Estimates for ideal, clean interfaces

Pa-3 RuTe2(110) on P21/m HfSe3(001) by ML-r2SCAN+rVV10 => work of separation (WoS) 0.36 J/m²
NiAs(10-10) deposited on Co2FeAl(110) by ML-r2SCAN+rVV10 => work of separation (WoS) 2.49 J/m²
P63/mcm Hf5Ge3(10-10) on Pnma NdGaO3(100) by ML-r2SCAN+rVV10 (remark: this method failed a lab check: work of separation) => work of separation (WoS) 3.08 J/m²
Fm-3m Ag(111) on P63/mcm Sc5Ge3(0001) by ML-r2SCAN+rVV10 => work of separation (WoS) 2.22 J/m²
Zr3Te(110) deposited on PdSi(111) by ML-r2SCAN+rVV10 => work of separation (WoS) 4.29 J/m²
Bi(0001) deposited on Rb2Te(111) by ML-r2SCAN+rVV10 (remark: this method failed a lab check: work of separation) => work of separation (WoS) 0.19 J/m²
Cmc21 Bi2SiO5(110) on Pnma LaBO3(100) by ML-r2SCAN+rVV10 => work of separation (WoS) 1.01 J/m²
I4/mmm Ba2ZrO4(001) on Pnma SrSnO3(010) by ML-r2SCAN+rVV10 => work of separation (WoS) 2.8 J/m²
ScAl3(111) deposited on TiN(100) by ML-r2SCAN+rVV10 => work of separation (WoS) 1.64 J/m²
Cmcm CrB(010) on P63/mcm Ti5Si3(10-10) by ML-r2SCAN+rVV10 => work of separation (WoS) 5.23 J/m²
Mg2GeO4(110) deposited on SnO2(100) by ML-r2SCAN+rVV10 => work of separation (WoS) 1.75 J/m²
Pd4Se(100) deposited on Si3Ge(110) [diamond structure (100)] by ML-r2SCAN+rVV10 (remark: this method failed a lab check: work of separation) => work of separation (WoS) 3.93 J/m²
YIr2(111) deposited on SrGa4(112) by ML-r2SCAN+rVV10 => work of separation (WoS) 2.9 J/m²
TmTl(110) deposited on TiAl3(112) by ML-r2SCAN+rVV10 => work of separation (WoS) 2.25 J/m²
HoHg(110) deposited on VRh3(100) by ML-r2SCAN+rVV10 => work of separation (WoS) 3.66 J/m²
P63/mcm Sc5Ge3(10-10) on Fdd2 Ba3P4(010) by ML-r2SCAN+rVV10 (remark: this method failed a lab check: work of separation) => work of separation (WoS) 1.52 J/m²
Cmc21 MoP2(010) on P63/mmc Zr(10-10) by ML-r2SCAN+rVV10 => work of separation (WoS) 4.91 J/m²
PdTe(10-10) deposited on Pd4S(100) by ML-r2SCAN+rVV10 => work of separation (WoS) 2.18 J/m²
Au(110) deposited on BaI2(101) by ML-r2SCAN+rVV10 (remark: this method failed a lab check: work of separation) => work of separation (WoS) 0.71 J/m²
NiB(010) deposited on Cu2SnTe3(010) by ML-r2SCAN+rVV10 => work of separation (WoS) 1.19 J/m²
TaC(100) deposited on Pd(111) by ML-r2SCAN+rVV10 => work of separation (WoS) 3.26 J/m²
LaNi2(100) deposited on CaMoO4(001) by ML-r2SCAN+rVV10 (remark: this method failed a lab check: work of separation) => work of separation (WoS) 1.61 J/m²
In(001) deposited on BeF2(10-11) by ML-r2SCAN+rVV10 (remark: this method failed a lab check: work of separation) => work of separation (WoS) 0.43 J/m²
Lu2WO6(001) deposited on Cs2SnCl6(110) by ML-r2SCAN+rVV10 => work of separation (WoS) 0.58 J/m²
Be(0001) deposited on GaP(111)B by ML-r2SCAN+rVV10 (remark: this method failed a lab check: work of separation) => work of separation (WoS) 1.44 J/m²
TbTe(100) deposited on ScNiSb(100) by ML-r2SCAN+rVV10 (remark: this method failed a lab check: work of separation) => work of separation (WoS) 1.61 J/m²
YRh2(100) deposited on Cu2ZnGeS4(001) by ML-r2SCAN+rVV10 (remark: this method failed a lab check: work of separation) => work of separation (WoS) 2.45 J/m²
CaTi2O4(001) deposited on Nb(100) by ML-r2SCAN+rVV10 => work of separation (WoS) 2.47 J/m²
Ir2P(110) deposited on BaNiO3(10-10) by ML-r2SCAN+rVV10 (remark: this method failed a lab check: work of separation) => work of separation (WoS) 0.6 J/m²
ferroelectric orthorhombic HfO2(110) deposited on AlF3(10-14) by ML-r2SCAN+rVV10 => work of separation (WoS) 2.23 J/m²
PtAl(111) deposited on Ba2NF(01-12) by ML-r2SCAN+rVV10 (remark: this method failed a lab check: work of separation) => work of separation (WoS) 1.53 J/m²
Cu3NbS4(100) deposited on YN(100) by ML-r2SCAN+rVV10 => work of separation (WoS) 1.15 J/m²